ML-r²SCAN+rVV10 gives bilayer PAsS4 (remark: this method failed a lab check) a work of separation of 0.228 J/m². ML-r²SCAN+rVV10 predicts that a stack of two KClO2 monolayers (remark: this method failed a lab check) has a work of separation of 0.265 J/m². ML-r²SCAN+rVV10 gives a stack of two CoO2N2S2 monolayers (remark: this method failed a lab check) a work of separation of 0.241 J/m². ML-r²SCAN+rVV10 predicts that a stack of two Nb2CuSe4 monolayers (remark: this method failed a lab check) has a work of separation of 0.402 J/m². ML-r²SCAN+rVV10 predicts that bilayer NbFeTe4 (remark: this method failed a lab check) has a work of separation of 0.365 J/m². ML-r²SCAN+rVV10 gives a stack of two GeSe2 monolayers (remark: this method failed a lab check) a work of separation of 0.262 J/m². ML-r²SCAN+rVV10 gives a stack of two NaW2O2I6 monolayers (remark: this method failed a lab check) a work of separation of 0.253 J/m². ML-r²SCAN+rVV10 predicts that bilayer SnSb2O4 (remark: this method failed a lab check) has a work of separation of 0.386 J/m². ML-r²SCAN+rVV10 gives a stack of two ReSeS monolayers (remark: this method failed a lab check) a work of separation of 0.333 J/m². ML-r²SCAN+rVV10 gives a stack of two SbVO4 monolayers (remark: this method failed a lab check) a work of separation of 0.485 J/m². ML-r²SCAN+rVV10 gives a stack of two AcGaI monolayers (remark: this method failed a lab check) a work of separation of 0.229 J/m². ML-r²SCAN+rVV10 gives bilayer PdBr4 (remark: this method failed a lab check) a work of separation of 0.255 J/m². ML-r²SCAN+rVV10 gives bilayer AgAuI4 (remark: this method failed a lab check) a work of separation of 0.262 J/m². ML-r²SCAN+rVV10 gives bilayer MgIn2Se4 (remark: this method failed a lab check) a work of separation of 0.256 J/m². ML-r²SCAN+rVV10 predicts that a stack of two NbTiS4 monolayers (remark: this method failed a lab check) has a work of separation of 0.349 J/m². ML-r²SCAN+rVV10 gives a stack of two PdCoTeO6 monolayers (remark: this method failed a lab check) a work of separation of 0.447 J/m². ML-r²SCAN+rVV10 gives a stack of two CaGa2Se4 monolayers (remark: this method failed a lab check) a work of separation of 0.260 J/m². ML-r²SCAN+rVV10 gives bilayer Al2Se5 (remark: this method failed a lab check) a work of separation of 0.269 J/m². ML-r²SCAN+rVV10 gives a stack of two TaNiSe3 monolayers (remark: this method failed a lab check) a work of separation of 0.339 J/m². ML-r²SCAN+rVV10 predicts that bilayer Zn2In2S5 (remark: this method failed a lab check) has a work of separation of 0.521 J/m². ML-r²SCAN+rVV10 predicts that a stack of two CrTiS3 monolayers (remark: this method failed a lab check) has a work of separation of 0.356 J/m². ML-r²SCAN+rVV10 predicts that a stack of two AuReCl4 monolayers (remark: this method failed a lab check) has a work of separation of 0.237 J/m². ML-r²SCAN+rVV10 predicts that bilayer MnSb2Te4 (remark: this method failed a lab check) has a work of separation of 0.314 J/m². ML-r²SCAN+rVV10 predicts that a stack of two Sb4Te3Se3 monolayers (remark: this method failed a lab check) has a work of separation of 0.310 J/m². ML-r²SCAN+rVV10 gives bilayer NbHf5 (remark: this method failed a lab check) a work of separation of 0.383 J/m². ML-r²SCAN+rVV10 gives a stack of two NbSb2S3 monolayers (remark: this method failed a lab check) a work of separation of 0.363 J/m². ML-r²SCAN+rVV10 predicts that a stack of two Ta4Co2BiSe12 monolayers (remark: this method failed a lab check) has a work of separation of 0.329 J/m². ML-r²SCAN+rVV10 predicts that a stack of two In2Te5 monolayers (remark: this method failed a lab check) has a work of separation of 0.283 J/m². ML-r²SCAN+rVV10 predicts that a stack of two Mo2AsTe2 monolayers (remark: this method failed a lab check) has a work of separation of 0.362 J/m². ML-r²SCAN+rVV10 predicts that bilayer Sc2TeS (remark: this method failed a lab check) has a work of separation of 0.391 J/m². ML-r²SCAN+rVV10 predicts that bilayer CdTeSe (remark: this method failed a lab check) has a work of separation of 0.375 J/m². ML-r²SCAN+rVV10 predicts that a stack of two ThSiTe monolayers (remark: this method failed a lab check) has a work of separation of 0.360 J/m².